Properties predicted by machine learning for known or invented materials (not first-principles results).

ML-r2SCAN with HSE06 band edges gives Zr3Au on AlGaN2(0001) (remark: this method failed a lab check) an n-SBH of 1.1 eV.

ML-r2SCAN with HSE06 band edges predicts that K on SiGe(001) (remark: this method failed a lab check) has an n-SBH of 0.9 eV.

ML-r2SCAN with HSE06 band edges predicts that PtZn on top of CdS (101̄0) (remark: this method failed a lab check) has an n-SBH of 0.3 eV.

ML-r2SCAN with HSE06 band edges predicts that WP₂ on top of Ge (001) (remark: this method failed a lab check) has an n-SBH of 0.6 eV.

ML-r2SCAN with HSE06 band edges gives Er₅Si₃ on top of Ga₂AsP (001) (remark: this method failed a lab check; 4f levels left out) an n-SBH of 0.7 eV.

ML-r2SCAN with HSE06 band edges gives YGa₂ on top of Cd₂SeTe (001) (remark: this method failed a lab check) an n-SBH of -0.2 eV.

ML-r2SCAN with HSE06 band edges predicts that TaV₂ on top of ZnTe (110) (remark: this method failed a lab check) has an n-SBH of 0.9 eV.

ML-r2SCAN with HSE06 band edges gives VRh on top of Cd₂SeTe (001) (remark: this method failed a lab check) an n-SBH of 0.1 eV.

ML-r2SCAN with HSE06 band edges gives Nb₃Rh on top of GaP (001) (remark: this method failed a lab check) an n-SBH of 1.1 eV.

ML-r2SCAN with HSE06 band edges predicts that Ti₂Ga₃ on top of AlGaN₂ (0001̄) (remark: this method failed a lab check) has an n-SBH of 1.7 eV.

ML-r2SCAN with HSE06 band edges gives YRh₂ on top of Ge (001) (remark: this method failed a lab check) an n-SBH of 0.4 eV.

ML-r2SCAN with HSE06 band edges gives Lu3Si5 on AlGaN2(10-10) (remark: this method failed a lab check) an n-SBH of 1.5 eV.

ML-r2SCAN with HSE06 band edges predicts that ScIr on top of N-terminated diamond (110) (remark: this method failed a lab check) has an n-SBH of 2.7 eV.

ML-r2SCAN with HSE06 band edges predicts that TiZn₃ on top of Cd₂SeTe (001) (remark: this method failed a lab check) has an n-SBH of 0.0 eV.

ML-r2SCAN with HSE06 band edges gives HfGe₂ on top of AlP (001) (remark: this method failed a lab check) an n-SBH of 0.6 eV.

ML-r2SCAN with HSE06 band edges gives ScAs on top of 3C-SiC (110) (remark: this method failed a lab check) an n-SBH of 0.6 eV.